Learned estimates of DFT results for real and hypothetical materials:

[ML-r2SCAN meta-GGA] Sr3HfRu2O9 [P63/mmc]: predicted VBM–CBM gap = 0.00 eV
[ML-r²SCAN+U] CaAc2Ni3O9 [C2/c, #15]: formation energy from the elements = -2.27 eV per atom
[ML-r2SCAN meta-GGA] Co8PdS8 [Fm-3m], Co and Pd on each other's sites, charge: 0: defect formation energy E_form of a closely spaced antisite pair = 0.72 eV
[ML-r²SCAN+rVV10 with HSE06 band edges] monolayer InSe in contact with Cu (100) (remark: this method failed a lab check): n-type SBH = 0.23 eV
[ML-r2SCAN meta-GGA] La2Zn7Al12 [Pcca, #54]: formation energy from the elements = -0.21 eV per atom
[ML-r²SCAN+rVV10] Fm-3m ScB12(100) on P63/mmc Co(0001) (remark: this method failed a lab check): work of separation W_sep = 4.12 J m-2
[ML-r2SCAN meta-GGA] RaTiO3 [P63/mmc]: shear modulus of elasticity = 79 GPa
[ML-r²SCAN+rVV10] amorphous Bi42C28H30 at 2.502 g/cm³ (remark: a learned potential made the glass): Young's modulus (Y) = 81 GPa
[ML-r²SCAN+rVV10 with HSE06 band edges] monolayer WSi2N4 in contact with HfN (100) (remark: this method failed a lab check): n-type SBH = -0.02 eV
[ML-r2SCAN meta-GGA] HfFeMo [Imma], (011) surface: surface energy = 2.77 J m-2
[ML-r²SCAN+U] Ca2YFe3O8 [P4/mmm, #123]: B0 = 154 GPa
[ML-r2SCAN meta-GGA] LaMo4P3 [P4/mmm]: B0 = 140 GPa
[ML-r²SCAN+U] FrNiO2 [C2/m, #12], absolute temperature 300 K: κL (isotopically pure) = 4.2 W/m·K
[ML-HSE06 hybrid DFT] Au3LuO6 [P-1, #2], substitutional Sn on the Lu site (remark: further charges may be stable): (+/0) defect level above the top of the valence band = 1.83 eV
[ML-r2SCAN meta-GGA] MnPt5Bi [P4/mmm, #123]: formation energy from the elements = -0.32 eV per atom
[ML-r²SCAN+rVV10] MgGa6Te10 [C2, #5]: electron effective mass m* = 0.40 mₑ